Surrogate-model predictions

estimated r2SCAN+rVV10 gives Pd₂Si(10-10) [P-62m]/RuB₂(110) [Pmmn] a work of separation of 3.28 J/m². estimated r2SCAN+rVV10 gives MnPt(001) [P4/mmm]/TiW(100) [Fd-3m] [bcc (100)] a work of separation of 4.25 J/m². estimated r2SCAN+rVV10 predicts that ZnTiO₃(0001) [R-3]/AlSb(110) [F-43m] has a work of separation of 0.54 J/m². estimated r2SCAN+rVV10 predicts that TaMoN(001) [P4/nmm]/Au(100) [Fm-3m] has a work of separation of 1.86 J/m². estimated r2SCAN+rVV10 gives Co(110) [Fm-3m]/HfZrO₄(001) [P-1] [baddeleyite (001)] (remark: this method failed a lab check: work of separation) a work of separation of 1.64 J/m². estimated r2SCAN+rVV10 gives Pt(001)/VC(001) (remark: this method has passed no lab check, and failed one on pairs that react) a work of separation of 3.25 J/m². estimated r2SCAN+rVV10 gives LaCuO₃(10-14) [R-3c]/LiO(0001) [P6₃/mmc] (remark: this method failed a lab check: work of separation) a work of separation of 1.13 J/m². estimated r2SCAN+rVV10 predicts that RuO₂(110) [P4₂/mnm]/Cu₃Ge(100) [Pmmn] has a work of separation of 1.72 J/m².